glassy H$_{57}$O$_{7}$Si$_{36}$ (density 1.844 g/cm³)
functional: ML-r²SCAN
remark: a learned potential made the glass
static dielectric constant: 6.18

Ta in Al at 500 K
functional: ML-r²SCAN
free energy of segregation to grain boundaries: -0.32 eV

KInGe<sub>4</sub>Se<sub>10</sub> (space group I-4), vacant Se site, in the growth that favours it most
functional: ML-r²SCAN+rVV10 with HSE06 band edges
remark: further charges may be stable
formation energy with Fermi level in mid gap: 1.07 eV

GeSi<sub>2</sub>O<sub>6</sub> (space group P-1), (001)-oriented surface
functional: ML-r²SCAN
ionization energy: 8.44 eV

Mn<sub>5</sub>Sc<sub>2</sub>S<sub>8</sub> (space group I-4m2), (111)-oriented surface
functional: ML-r²SCAN
surface energy: 0.62 J/m2

Li<sub>2</sub>Nb<sub>4</sub>O<sub>11</sub> (space group R-3c)
functional: ML-r²SCANh
static dielectric constant: 66

Al2S3 (space group I41/amd), Fe on Al's site
functional: ML-DD-RSH-CAM
remark: further charges may be stable
transition level above valence band (+1/0): 0.01 eV

non-crystalline S<sub>0.43</sub>Sb<sub>0.3</sub>Ge<sub>0.27</sub>
functional: ML-r²SCAN+rVV10
remark: a learned potential made the glass
Young's modulus: 28.8 GPa

non-crystalline Bi<sub>0.52</sub>Ta<sub>0.37</sub>Hf<sub>0.11</sub>O<sub>x</sub>
functional: ML-r²SCAN
remark: a learned potential made the glass
static dielectric constant: 25.3

a-SiO<sub>2</sub> with a BaHf metal gate
functional: ML-r²SCAN
remark: a learned potential made the glass; this method failed a lab check
effective work function: 2.79 eV

CaSn<sub>2</sub>Te<sub>3</sub> (space group I4/mmm)
functional: ML-r²SCAN
estimated band gap: 0.61 eV

Ti5In2NiPt2W (space group P4/mbm)
functional: ML-r²SCAN
shear modulus: 65 GPa

Ru (0001)/VB (111) stack
functional: ML-r²SCAN+rVV10
remark: this method failed a lab check
work of separation: 5.41 J/m²

CuScZrS<sub>4</sub> (space group Imma)
functional: ML-r²SCAN
static dielectric constant: 28.1

Sr<sub>2</sub>Rh<sub>4</sub>GaAl<sub>3</sub> (space group P-4m2)
functional: ML-r²SCAN
plasma frequency: 3.70 eV

non-crystalline Al<sub>0.61</sub>Mg<sub>0.35</sub>Ti<sub>0.04</sub>O<sub>x</sub>
functional: ML-r²SCAN+rVV10
remark: a learned potential made the glass
formation energy: -3.14 eV/atom

a-Fe<sub>0.49</sub>Co<sub>0.34</sub>B<sub>0.14</sub>P<sub>0.03</sub>
functional: ML-r²SCAN
remark: a learned potential made the glass; the modulus is about 15% above a fully relaxed glass's
Young's modulus: 166 GPa

YCuSe2 (space group P2/m)
functional: ML-r²SCAN
hole mass: 0.67 m_e

Cu<sub>3</sub>RuO<sub>4</sub> (space group Pnma), neutral vacant O site, O-rich
functional: ML-r²SCAN
formation energy: 2.91 eV

La<sub>2</sub>Se<sub>2</sub>O (space group Ibam)
functional: ML-r²SCAN+rVV10
estimated band gap: 1.20 eV

film of PtGe<sub>2</sub> on 6H-SiC (000-1)
functional: ML-r²SCAN
interface energy: 1.34 J/m²

Ni(BBr<sub>4</sub>)<sub>2</sub> (space group P2/c)
functional: ML-r²SCAN+rVV10
remark: without LO-TO splitting
highest zone-center phonon frequency: 728 cm-1

a-Zr<sub>0.7</sub>Co<sub>0.3</sub>O<sub>1.85</sub> in contact with ML WS<sub>2</sub>
functional: ML-r²SCAN with hybrid band edges
remark: a learned potential made the glass; this method failed a lab check
electron barrier: 1.06 eV

a-SiO<sub>2</sub> with a crystalline Zr<sub>3</sub>MoN<sub>4</sub> metal gate
functional: ML-r²SCAN
remark: a learned potential made the glass
unrelaxed work of separation: 1.33 J/m²

Pr<sub>2</sub>Mn<sub>2</sub>I (space group P6<sub>3</sub>/mmc), (10-10)-oriented surface
functional: ML-r²SCAN+rVV10
work function: 3.14 eV

MgHgSi<sub>2</sub>O<sub>6</sub> (space group C2/c), (110)-oriented surface
functional: ML-r²SCAN
surface energy: 0.76 J/m2

PtCu<sub>2</sub> (space group C2/m), neutral vacant Cu site, Cu-rich
functional: ML-r²SCAN
formation energy: 1.06 eV

MoN (11-20) (P6<sub>3</sub>mc)/MnPS<sub>3</sub> (001) (C2/m) interface
functional: ML-r²SCAN+rVV10 with HSE06 band edges
remark: this method failed a lab check
electron barrier: 0.78 eV

Sr2RuO4 (space group Pbca), (010) surface, from the bulk band edges
functional: ML-r²SCAN
ionization energy: 2.72 eV

LiHg<sub>2</sub>YO<sub>4</sub> (space group P2/m)
functional: ML-HSE06
estimated band gap: 3.33 eV

Zn<sub>13</sub>Re<sub>2</sub> (space group P-1), (023)-oriented surface
functional: ML-r²SCAN
surface energy: 1.11 J/m2

amorphous Al69Si22Sr9 oxide
functional: ML-r²SCAN
remark: a learned potential made the glass
formation energy: -3.11 eV/atom